{"compound": "BaTm2O4", "space_group": "Cmcm, No. 63", "system": "H_i", "method": "an ML model of the study of a defect (r2SCAN, against HSE06's band edges)", "remark": "further charges may be stable", "defect's formation energy in mid-gap, under the growth that favours it [eV]": 0.17}
{"compound": "Zn3Be electrode on a-ZrO2", "method": "ML-r2SCAN", "remark": "a learned potential made the glass; this method failed a lab check", "effective work function [eV]": 3.81}
{"compound": "PtZn on an AlSb(110) substrate", "method": "ML-r2SCAN with HSE06 band edges", "remark": "this method failed a lab check", "electron barrier [eV]": 0.94}
{"compound": "La2Pr2Ge2B5", "space_group": "P4212, No. 90", "system": "(100) facet", "method": "ML-r2SCAN", "work function [eV]": 2.94}
{"compound": "CaMgP2O7", "space_group": "P-1, No. 2", "system": "Li_Ca", "method": "ML-HSE06", "remark": "further charges may be stable", "transition level above valence band (0/-1) [eV]": 0.82}
{"compound": "InSb", "space_group": "F-43m, No. 216", "system": "Sb_i diffusion, path: the easiest", "method": "ML-r2SCAN+rVV10 on a learned potential's paths", "migration barrier [eV]": 0.28}
{"compound": "TiInC", "space_group": "P-6m2, No. 187", "system": "(20-23) facet", "method": "ML-PBEsol", "surface energy [J/m2]": 1.22}
{"compound": "Sr2ZnTaO5F", "space_group": "Pc", "method": "ML-r2SCAN+rVV10", "shear modulus [GPa]": 60}
{"compound": "Pt3InB", "space_group": "R-3m, No. 166", "system": "(10-17) facet", "method": "ML-r2SCAN", "work function [eV]": 4.87}
{"compound": "SrYSn6", "space_group": "P4/mmm, No. 123", "method": "ML-r2SCAN", "phonon-limited resistivity at 300 K [μΩ cm]": 29.1}
{"compound": "MgAl2O4", "space_group": "Fd-3m, No. 227", "system": "oxygen vacancy (V_O) diffusion, ion charge: -2, path: the easiest", "method": "ML-r2SCAN on a learned potential's paths", "migration barrier [eV]": 1.06}
{"compound": "amorphous Dy0.6Ga0.4O1.5 on monolayer WSe2", "method": "ML-r2SCAN with hybrid band edges", "remark": "a learned potential made the glass; this method failed a lab check; 4f levels left out", "electron barrier [eV]": 1.66}
{"compound": "SnI2O8F2", "space_group": "P-1, No. 2", "system": "(113) facet, from the bulk band edges", "method": "ML-HSE06", "ionization energy [eV]": 9.81}
{"compound": "Ta3Te8Pd8", "space_group": "F-43m", "method": "ML-r2SCAN", "mean linear thermal expansion at 300 K [ppm/K]": 9.1}
{"compound": "RbLi(NH2)2", "space_group": "Pnma, No. 62", "method": "ML-r2SCAN+rVV10", "mean electron effective mass [m_e]": 0.46}
{"compound": "Au3Y electrode on a-SiO2", "method": "ML-r2SCAN", "remark": "a learned potential made the glass", "unrelaxed work of separation [J/m²]": 0.90}
{"compound": "NaCdGa2(PO4)3", "space_group": "C2/c", "method": "ML-r2SCAN", "mean electron effective mass [m_e]": 0.47}
{"compound": "orthorhombic Ca2Sn(001) grown on rhombohedral Bi2Se3(0001)", "method": "ML-r2SCAN+rVV10", "remark": "this method failed a lab check", "work of separation [J/m²]": 1.08}
{"compound": "Rh14Ir5B10C10", "space_group": "R-3m, No. 166", "system": "(0001) facet", "method": "ML-r2SCAN+D4", "work function [eV]": 5.38}
{"compound": "ZnGeAs2", "space_group": "I-42d, No. 122", "system": "As_Zn", "method": "ML-DD-RSH-CAM", "remark": "further charges may be stable", "transition level above valence band (+1/0) [eV]": 0.98}
{"compound": "film of a-Y0.7Ga0.3O1.5 on GaN", "method": "ML-r2SCAN with hybrid band edges", "remark": "a learned potential made the glass; this method failed a lab check", "electron barrier [eV]": 1.18}
{"compound": "trirutile Bi2MgO6", "method": "ML-r2SCAN", "mean linear thermal expansion at 300 K [ppm/K]": 5.7}
{"compound": "HfSe2 monolayer supported on ZrSiSe", "method": "ML-r2SCAN+rVV10 with HSE06 band edges", "remark": "this method failed a lab check", "electron barrier [eV]": 0.31}
{"compound": "SnS2 monolayer supported on Zn(0001)", "method": "ML-r2SCAN+rVV10", "unrelaxed work of separation [J/m²]": 0.52}